According to ML-r2SCAN+rVV10, amorphous Ge46P22B19Ti13 oxide (remark: a learned potential made the glass) has a formation energy of -2.21 eV/atom.

At the ML-r2SCAN+rVV10 level, non-crystalline In₂O₃-ZnO-GeO₂-Ga₂O₃ (31.9 mol% In₂O₃, 22.2 mol% GeO₂ and 6.9 mol% Ga₂O₃, balance ZnO) (remark: a learned potential made the glass) shows a formation energy of -1.75 eV/atom.

At the ML-r²SCAN level, a-W₇₁Zn₂₉ (remark: a learned potential made the glass) shows a formation energy of 0.42 eV/atom.

At the ML-r2SCAN+rVV10 level, non-crystalline MgO₀.₈₂N₀.₁₂ (remark: a learned potential made the glass) shows a formation energy of -2.45 eV/atom.

According to ML-r2SCAN+rVV10, non-crystalline SiO₂-HfO₂-Ta₂O₅ (27 mol% HfO₂ and 8.1 mol% Ta₂O₅, balance SiO₂) (remark: a learned potential made the glass) has a formation energy of -3.12 eV/atom.

At the ML-r2SCAN+rVV10 level, non-crystalline SnO₂-doped B₂O₃ (18.2 mol% SnO₂) (remark: a learned potential made the glass) shows a formation energy of -2.44 eV/atom.

According to ML-r2SCAN+rVV10, amorphous Si46Nb35P11Zn8 oxide (remark: a learned potential made the glass) has a formation energy of -2.76 eV/atom.

At the ML-r2SCAN+rVV10 level, non-crystalline Nb₀.₉₄Zr₀.₀₆O₀.₁₇N₁.₅₃ (remark: a learned potential made the glass) shows a formation energy of -1.41 eV/atom.

At the ML-r2SCAN+rVV10 level, amorphous Ir64W28Ge8 oxide (remark: a learned potential made the glass) shows a formation energy of -1.68 eV/atom.

At the ML-r2SCAN+rVV10 level, amorphous In5S78Se17 (remark: a learned potential made the glass) shows a formation energy of 0.04 eV/atom.

At the ML-r²SCAN level, a-Fe₈₂Hf₁₂Co₆ (remark: a learned potential made the glass) shows a formation energy of 0.06 eV/atom.

At the ML-r2SCAN+rVV10 level, non-crystalline Si₀.₁₉C₀.₆₇N₀.₁H₀.₀₄ (density 2.029 g/cm³) (remark: a learned potential made the glass) shows a formation energy of 0.33 eV/atom.

At the ML-r2SCAN+rVV10 level, amorphous Si57Al30Zr13 oxide (remark: a learned potential made the glass) shows a formation energy of -3.09 eV/atom.

According to ML-r2SCAN+rVV10, amorphous Fe57Y43 oxide (remark: a learned potential made the glass) has a formation energy of -2.95 eV/atom.

At the ML-r2SCAN+rVV10 level, non-crystalline Se₃₅Sb₃₃S₂₅Si₇ (remark: a learned potential made the glass) shows a formation energy of -0.27 eV/atom.

At the ML-r²SCAN level, a-Ni₄₇W₃₅P₁₁Ir₇ (remark: a learned potential made the glass) shows a formation energy of 0.01 eV/atom.